Estimated by a model fitted to DFT

{"compound": "BaMoO4(101) on top of ZnF2(101)", "method": "ML-estimated r²SCAN+rVV10", "work of separation [J/m²]": 0.71}
{"compound": "Pd3Te2(010) on top of AlP(110)", "method": "ML-estimated r²SCAN+rVV10", "remark": "this method failed a lab check: work of separation", "work of separation [J/m²]": 1.12}
{"compound": "ThSe2(001) on top of Sr3As4(010)", "method": "ML-estimated r²SCAN+rVV10", "work of separation [J/m²]": 1}
{"compound": "SrRuO3(010) on top of ZrS(001)", "method": "ML-estimated r²SCAN+rVV10", "work of separation [J/m²]": 3.07}
{"compound": "Pm-3m CsCl(100) on Fd-3m ZnGa2O4(100)", "method": "ML-estimated r²SCAN+rVV10", "work of separation [J/m²]": 1.04}
{"compound": "AlAs(110) on top of AlInAs2(100) [zincblende (110)]", "method": "ML-estimated r²SCAN+rVV10", "work of separation [J/m²]": 1.87}
{"compound": "Ca(111) on top of TbMg(111)", "method": "ML-estimated r²SCAN+rVV10", "work of separation [J/m²]": 1.28}
{"compound": "W(110) on W2B(101) (CuAl2 structure)", "method": "ML-estimated r²SCAN+rVV10", "remark": "this method has passed no lab check, and failed one on pairs that react", "work of separation [J/m²]": 5.7}
{"compound": "Hf(0001)/rock salt-type ZrN(001)", "method": "ML-estimated r²SCAN+rVV10", "remark": "this method has passed no lab check, and failed one on pairs that react", "work of separation [J/m²]": 2.93}
{"compound": "ScSe(100) on top of Ni3P(100)", "method": "ML-estimated r²SCAN+rVV10", "work of separation [J/m²]": 2.31}
{"compound": "LaZn5(11-21) on top of Ba2ZnN2(101)", "method": "ML-estimated r²SCAN+rVV10", "remark": "this method failed a lab check: work of separation", "work of separation [J/m²]": 1.26}
{"compound": "Ag(001)/orthorhombic perovskite-type YAlO3(100)", "method": "ML-estimated r²SCAN+rVV10", "remark": "this method failed a lab check: a work of adhesion's change between two substrates", "work of separation [J/m²]": 0.93}
{"compound": "CuSe2(010) on top of TaTe2(20-1)", "method": "ML-estimated r²SCAN+rVV10", "work of separation [J/m²]": 0.32}
{"compound": "NbRh3(100) on top of VB2(10-12)", "method": "ML-estimated r²SCAN+rVV10", "work of separation [J/m²]": 4.86}
{"compound": "Cs(110) on top of ZrSiSe(001)", "method": "ML-estimated r²SCAN+rVV10", "work of separation [J/m²]": 0.81}
{"compound": "Mo2N(001) on top of CrCl3(0001)", "method": "ML-estimated r²SCAN+rVV10", "remark": "this method failed a lab check: work of separation", "work of separation [J/m²]": 0.59}
{"compound": "TaTe4(100) on top of Ta2B(101)", "method": "ML-estimated r²SCAN+rVV10", "work of separation [J/m²]": 2.24}
{"compound": "YCu5(10-10) on top of SrHg(111)", "method": "ML-estimated r²SCAN+rVV10", "work of separation [J/m²]": 1.83}
{"compound": "Cs(110) on top of YSi(010)", "method": "ML-estimated r²SCAN+rVV10", "work of separation [J/m²]": 0.38}
{"compound": "Th2N2Te(101) on top of HfSiO4(110)", "method": "ML-estimated r²SCAN+rVV10", "work of separation [J/m²]": 0.74}
{"compound": "V3Ge(110) on top of ZnSe(110)", "method": "ML-estimated r²SCAN+rVV10", "remark": "this method failed a lab check: work of separation", "work of separation [J/m²]": 2.61}
{"compound": "TiSe(10-10) on top of Rh(100)", "method": "ML-estimated r²SCAN+rVV10", "work of separation [J/m²]": 3.39}
{"compound": "Cu(111) on top of Na2PtO2(001)", "method": "ML-estimated r²SCAN+rVV10", "remark": "this method failed a lab check: work of separation", "work of separation [J/m²]": 0.79}
{"compound": "Fm-3m RbH(110) on Immm CsO(010)", "method": "ML-estimated r²SCAN+rVV10", "work of separation [J/m²]": 0.33}
{"compound": "YAg(100) on top of ZnGa2S4(100)", "method": "ML-estimated r²SCAN+rVV10", "remark": "this method failed a lab check: work of separation", "work of separation [J/m²]": 2.89}
{"compound": "Al(100) on top of La2SiO5(010)", "method": "ML-estimated r²SCAN+rVV10", "remark": "this method failed a lab check: work of separation", "work of separation [J/m²]": 0.86}
{"compound": "Pb(100) on top of CdBr2(0001) [4H polytype]", "method": "ML-estimated r²SCAN+rVV10", "remark": "this method failed a lab check: work of separation", "work of separation [J/m²]": 0.28}
{"compound": "Fe3Si(110) on top of Pd4S(100)", "method": "ML-estimated r²SCAN+rVV10", "work of separation [J/m²]": 3.89}
{"compound": "NiAl(110) on CaZrO3(001) (orthorhombic perovskite structure)", "method": "ML-estimated r²SCAN+rVV10", "remark": "this method failed a lab check: a work of adhesion's change between two substrates", "work of separation [J/m²]": 1.35}
{"compound": "MnGa(001) on top of Ag(110)", "method": "ML-estimated r²SCAN+rVV10", "work of separation [J/m²]": 2.63}
{"compound": "Nb(100) on top of ScAl3(100)", "method": "ML-estimated r²SCAN+rVV10", "work of separation [J/m²]": 3.6}
{"compound": "P-3m1 TiTe2(0001) on Fd-3m ZrMo2(100)", "method": "ML-estimated r²SCAN+rVV10", "work of separation [J/m²]": 1.91}